# Machine-learning estimates for real and hypothetical materials (not first-principles results)

When the potassium thallium chloride K₂TlCl₅ (Pnma) is calculated with ML-DFT-r2SCAN, the electronic dielectric permittivity εel (r2SCAN meta-GGA) is 3.06.

We ran ML-DFT-r2SCAN on a Mg₂ZnSeO₂(310) slab (Cmc2₁) and found that its surface energy γ is 0.87 J/m^2.

When HfIn₃HCl₁₂F₂ (P1̄) is calculated with ML-r2SCAN+rVV10, the CBM effective mass is 1.17 m₀.

We ran ML-r2SCAN+rVV10 on the rubidium cerium yttrium sulfide Rb₄Ce₃YS₈ (R3̄m) and found that its estimated bandgap is 0.72 eV.